## monoclinic Ca$_{8}$SnGa$_{2}$ (C2/m, #12)
ML-DFT (r2SCAN) results
rigidity modulus: 17.8 GPa

## tetragonal LaBeFe$_{2}$Te$_{2}$Pd$_{10}$ (P$\bar{4}$, #81)
ML-DFT (r2SCAN) results
rigidity modulus: 34.4 GPa